Estimated by a model fitted to DFT

## F-43m CuI(110) on I-42d CdSnAs2(110)
ML-r2SCAN+rVV10 results
ideal work of separation (W$_{sep}$): 0.81 J/m2

## MoS$_{2}$(0001) (R3m) on AlGaAs$_{2}$(100) (P-4m2) [zincblende (110)]
ML-r2SCAN+rVV10 results
ideal work of separation (W$_{sep}$): 0.24 J/m2

## HfSi(210) (Pnma) on YGa$_{2}$(10-11) (P6/mmm)
ML-r2SCAN+rVV10 results
ideal work of separation (W$_{sep}$): 2.13 J/m2

## Tl(0001) on a Si-terminated La$_{2}$SiO$_{5}$(010) (X1 oxyorthosilicate type) substrate
ML-r2SCAN+rVV10 results
remark: this method failed a lab check: a work of adhesion's change between two substrates
separation work: 0.45 J/m2

## Co(0001) on ZrN(110) (rock salt structure)
ML-r2SCAN+rVV10 results
remark: this method has passed no lab check, and failed one on pairs that react
separation work: 3.39 J/m2

## film of tetragonal MoO2(101) on hexagonal BaNiO3(10-10)
ML-r2SCAN+rVV10 results
remark: this method failed a lab check: work of separation
ideal work of separation (W$_{sep}$): 1.27 J/m2

## SnSe$_{2}$(0001) (P-3m1) on Si(100) (Fd-3m)
ML-r2SCAN+rVV10 results
ideal work of separation (W$_{sep}$): 1.68 J/m2

## Pt(111) (Fm-3m) on Nb$_{5}$Ge$_{3}$(110) (I4/mcm)
ML-r2SCAN+rVV10 results
ideal work of separation (W$_{sep}$): 5.27 J/m2